Rough figures, taken from calculations and perturbed at random

## monoclinic HfO2 (P2_1/c), Sn_Hf-V_O
approximate HSE06 hybrid DFT results
trap level E_t − E_v (0/−1): 4.21 eV